Output of a DFT surrogate for possibly hypothetical materials (not first-principles results):

B2V2H7F3 [P21], (10-1) slab | ML-r2SCAN+rVV10 | surface energy: 0.37 J m-2
Rb2SnTe4 [P21/c], (10-2) slab | ML-r2SCAN+rVV10 | surface energy: 0.22 J m-2
Mn5SnO8 [P1] | ML-r2SCAN+U | elastic shear modulus: 48.2 GPa
Pd3S4 [R-3m] | ML-r2SCAN+rVV10 | bulk modulus B0: 70 GPa
ZrCu4Sn [Ama2] | ML-r2SCAN | elastic shear modulus: 58 GPa
AgZnAlTe3 [Cm] | ML-r2SCAN+rVV10, without spin-orbit coupling, averaged at 300 K, over all directions | mean hole effective mass mh*: 0.45 mₑ
La3Si2BiTe2O16 [P-1] | ML-r2SCAN and r2SCAN+rVV10 | ε(0): 15.8
β-In0.5Ga1.5O3/β-In0.25Ga1.75O3 on β-Ga2O3(001) | an ML model of a dielectric-dependent hybrid+SOC (remark: this method failed a lab check) | valence band discontinuity ΔEv (positive if higher in the first layer): 0.11 eV
P213 RhSi(110) on P3121 BeF2(01-11), fit 2 | ML-r2SCAN+rVV10 with HSE06 band edges (remark: this method failed a lab check) | Schottky barrier height for electrons: 4.06 eV
Mo [Im-3m], dilute Se solute | ML-r2SCAN | heat of solution ΔH_sol from the pure element: 1.50 eV
Zn0.1875Cd0.8125Se/In0.25Al0.75As0.25Sb0.75 on InP(001) | ML-HSE06+SOC (remark: this method failed a lab check) | valence band discontinuity ΔEv (positive if higher in the first layer): -1.29 eV